Approximate values: calculated results with some random noise added.

Applied to Al_Ga or Al_In at the In0.5Ga0.5As/InP(001) interface (0.72·10¹⁴ at./cm²), approximate r2SCAN gives the energy of segregation to the interface from within InP as 0.02 eV.
For the energy of segregation to the interface from within In0.5Ga0.5P of Ge_Ga or Ge_In at the In0.5Ga0.5P/GaAs(001) interface (1.56·10¹⁴ at./cm²), approximate r2SCAN yields about -0.07 eV.
Evaluating the energy of segregation to the interface from within GaN for sulfur substituted for nitrogen at the interface of Al0.25Ga0.75N grown on GaN(0001) (2.85·10¹⁴ at./cm²) with approximate r2SCAN gives 0.06 eV.
Note on tin substituted for germanium or silicon at the interface of Si0.5Ge0.5 grown on Si(001) (1.69·10¹⁴ at./cm²) (remark: the alloy is an ordered stand-in): energy of segregation to the interface from within Si0.5Ge0.5 with approximate HSE06 is -0.1 eV.
Result for Ga in place of Ge or Si at the interface of Ge on Si0.25Ge0.75(001) (1.59×10¹⁴ per cm²) (remark: the alloy is an ordered stand-in), approximate HSE06 level, interface segregation energy E_seg with respect to bulk Ge: 0.02 eV.
The energy of segregation to the interface from within Si0.75Ge0.25 for selenium substituted for germanium or silicon at the interface of Si0.75Ge0.25 grown on Si(001) (0.84·10¹⁴ at./cm²) (remark: the alloy is an ordered stand-in), according to approximate r2SCAN, is about -0.02 eV.
For the interface segregation energy E_seg with respect to bulk Ge for S in place of Ge or Si at the interface of Ge on Si(110) (1.59×10¹⁴ per cm²), the approximate r2SCAN value is about -0.02 eV.
For reference, the approximate r2SCAN interface segregation energy E_seg with respect to bulk Ge for bismuth occupying the germanium site at the interface of GaAs grown on (110)-oriented germanium (1.46·10¹⁴ at./cm²) is 0.0 eV.
Within approximate r2SCAN, the energy of segregation to the interface from within AlN for sulfur substituted for nitrogen at the interface of AlN grown on GaN(0001) (2.85·10¹⁴ at./cm²) comes to -0.72 eV.
For the chlorine interstitial defect at the interface formed by Si0.5Ge0.5 on the (110) face of silicon (1.19·10¹⁴ at./cm²) (remark: the alloy is an ordered stand-in), the interface segregation energy E_seg with respect to bulk Si at the approximate HSE06 level of theory is about -0.2 eV.
Q: What is the approximate r2SCAN energy of segregation to the interface from within In0.5Al0.5As for Cl as an interstitial at the interface of In0.5Al0.5As on In0.5Ga0.5As(001) (1.44×10¹⁴ per cm²)? A: about -0.1 eV.
At the approximate r2SCAN level, the interface segregation energy E_seg with respect to bulk Si for interstitial F at the Ge/Si(110) interface (0.8·10¹⁴ at./cm²) is about -0.09 eV.
This section concerns Br as an interstitial at the interface of Si0.75Ge0.25 on Si(110) (0.6×10¹⁴ per cm²) (remark: another sort of site lies lower; the alloy is an ordered stand-in), whose energy of segregation to the interface from within Si0.75Ge0.25 in approximate r2SCAN is 0.01 eV.
Question: For an interstitial copper atom at the interface of In0.5Ga0.5P grown on (001)-oriented GaAs (1.56·10¹⁴ at./cm²), what is the energy of segregation to the interface from within In0.5Ga0.5P in approximate HSE06? Answer: about 0.10 eV.
Approximate HSE06 predicts the energy of segregation to the interface from within Si0.5Ge0.5 for lead substituted for germanium or silicon at the interface of Si0.5Ge0.5 grown on Si(110) (1.19·10¹⁴ at./cm²) (remark: the alloy is an ordered stand-in) to be -0.1 eV.
